Surrogate-model predictions

We ran ML-estimated r²SCAN+rVV10 on the LiGa(110)/YRh2(110) interface and found that its ideal work of separation (W_sep) is 2.72 J/m^2. We ran ML-estimated r²SCAN+rVV10 on P-31m BaSb2O6(11-20) on P-3m1 Tm2O2S(01-11) and found that its ideal work of separation (W_sep) is 1.14 J/m^2. We ran ML-estimated r²SCAN+rVV10 on the ZrGe(001)/NiSb2(010) interface and found that its ideal work of separation (W_sep) is 1.45 J/m^2. We ran ML-estimated r²SCAN+rVV10 on the BaS(100)/Li3Sb(100) interface and found that its ideal work of separation (W_sep) is 0.98 J/m^2. We ran ML-estimated r²SCAN+rVV10 on the Ni(111)/MgCu2(100) interface and found that its ideal work of separation (W_sep) is 3.12 J/m^2. When the V6Si5(110)/Ta(110) interface is calculated with ML-estimated r²SCAN+rVV10, the ideal work of separation (W_sep) is 4.54 J/m^2. We ran ML-estimated r²SCAN+rVV10 on the CoPt(100)/NiSb(10-11) interface and found that its ideal work of separation (W_sep) is 3.66 J/m^2. When the AcH2(111)/RbNdO2(0001) interface is calculated with ML-estimated r²SCAN+rVV10 (remark: this method failed a lab check: work of separation), the ideal work of separation (W_sep) is 0.17 J/m^2. We ran ML-estimated r²SCAN+rVV10 on Pm-3m Pd3Sn(100) on P63/mmc Mg(0001) and found that its ideal work of separation (W_sep) is 3.44 J/m^2. We ran ML-estimated r²SCAN+rVV10 on Im-3m Nb(100) on P-31c Ti6O(10-10) and found that its ideal work of separation (W_sep) is 3.98 J/m^2. When the Pb(110)/YTaO4(001) interface is calculated with ML-estimated r²SCAN+rVV10 (remark: this method failed a lab check: work of separation), the ideal work of separation (W_sep) is 0.43 J/m^2. When P-6m2 NbN(10-10) on R-3m Bi2Te3(0001) is calculated with ML-estimated r²SCAN+rVV10 (remark: this method failed a lab check: work of separation), the ideal work of separation (W_sep) is 0.34 J/m^2.